Approximate values: calculated results with some random noise added.

Approximate r²SCAN | diffusion of zinc-site titanium via zinc vacancies in wurtzite ZnO (P6₃mc, neutral charge state) | upper-bound migration barrier for 3D percolation | 1.9 eV
Estimated E(Ga site, bulk Al₀.₂₅Ga₀.₇₅As) − E(main interface site) for germanium sitting on aluminum or gallium sites where the Al₀.₂₅Ga₀.₇₅As layer meets the underlying GaAs(001) (impurity sheet density 1.56×10¹⁴ cm⁻²) (approximate r²SCAN): about 0.1 eV.
Next is Se replacing Si in atomic layer 1 of the interface between amorphous Ti₀.₅₀(Si,Ge)0.50 and Si₀.₅Ge₀.₅ (site 1, coordinated to 2 Ge and 2 Si, wide sample 1), where approximate HSE06 + spin-orbit coupling puts the E_seg relative to the bulk at about -2.18 eV.
The predicted work of separation per unit area for a film of Ho(0001) [P6₃/mmc] on LaRh₂(111) [Fd3̄m], using approximate r²SCAN+rVV10, is about 1.93 J/m2.
With the approximate r²SCAN functional, the trap level Et − Ev (+2/+4) for the lanthanum-nitrogen pair (La(Zr)–N(O)) in ordered Hf₀.₅Zr₀.₅O₂ (Pc, ordered alloy phase) (remark: La_Zr–N_O(+4) has rearranged away from the named sites; La_Zr–N_O(+4) may not be converged) works out to 0.13 eV.
At the approximate r²SCAN level, the minimum energy found with respect to the nearest pair for charge 0 and defect–defect distance 3.8 Å for the boron-lithium pair (B(Be)–Li(Be)) in wurtzite BeO (P6₃mc) is about 0.3 eV.
